ML estimates for materials that may not exist (not simulated directly)

- monoclinic Mg2Ge2As3P (C2), Fe_{Mg}: ML-hybrid DFT (HSE06) (remark: further charges may be stable) charge-state transition level (+1/0) referenced to the VBM 0.11 eV
- RuPS (P21/c), F on S's site: ML-DD-RSH-CAM (remark: further charges may be stable) charge-state transition level (+1/0) referenced to the VBM 0.35 eV
- Ruddlesden-Popper Ca3Ti2O7, U_{Ca}: ML-hybrid DFT (HSE06) (remark: further charges may be stable) charge-state transition level (+1/0) referenced to the VBM 4.17 eV
- triclinic TeO3 (P-1), Va_{O}: ML-hybrid DFT (HSE06) (remark: further charges may be stable) charge-state transition level (+1/0) referenced to the VBM 1.99 eV